Predictions of a model fitted to DFT for known or invented materials:

With ML-HSE, we obtain for the (10-11) surface of CaAgP in P63/mmc (from the bulk band edges) a valence band maximum below the vacuum level of 2.46 eV.
With ML-r²SCAN, we obtain for the (11-20) surface of MgS2O6Cl2 in P-3 (from the bulk band edges) a valence band maximum below the vacuum level of 8.37 eV.
Calculations on amorphous B31.2Mg11O57.8 with ML-r2SCAN+rVV10 (remark: a learned potential made the glass) yield a density (d) of 2.26 g/cm^3.
With ML-r2SCAN+rVV10 with HSE06 band edges, we obtain for a film of Ni (001) on CeO2 (111) (fluorite structure) an electron Schottky barrier of 0.82 eV.
With ML-r2SCAN+rVV10 on a learned potential's paths, we obtain for Te migration by the vacancy mechanism in Ga2Te3 in Fddd (charge: -2, path: the easiest) a migration energy of 1.04 eV.
Calculations on Ba8Ca11Mn2Co5 in #147 with ML-r²SCAN yield a free-carrier plasma frequency of 1.26 eV.
Calculations on K6MnN3 (110) in #217 with ML-r²SCAN yield a work function φ of 2.10 eV.
Calculations on Ba2Ca10PaCr2 in #156 with ML-r²SCAN yield a predicted VBM–CBM gap of 0.00 eV.
With ML-r²SCAN, we obtain for Rb4Sc15S21 in #8 an E_f of -2.12 eV atom⁻¹.
With ML-r²SCAN, we obtain for amorphous Nb71Ge15Ag14 oxide (remark: a learned potential made the glass) a static relative permittivity of 20.4.
With ML-r2SCAN+rVV10, we obtain for Mn3Ta2S8 (221) in #55 a surface energy σ of 0.45 J/m².
With ML-r2SCAN+rVV10, we obtain for the (110) surface of Rb2TeSe2 in Cmc21 a surface energy σ of 0.29 J/m².
Calculations on Fmmm Cs2P3(111) on F-43m InP(110) with ML-r2SCAN+rVV10 (remark: this method failed a lab check) yield a work per unit area to separate the interface into two free surfaces of 0.35 J/m².
With ML-r²SCAN, we obtain for a-ZrO2 with a Fe3Ta overlayer, with 4.5 O/nm² at the interface (remark: a learned potential made the glass; this method failed a lab check) an effective metal work function of 4.23 eV.
Calculations on the (100) surface of Ca3SrO4 in I4/mmm with ML-r²SCAN yield a surface energy σ of 0.69 J/m².
Calculations on CuAuInAlTe4 in #82 with ML-r²SCAN yield an E_f of -0.34 eV atom⁻¹.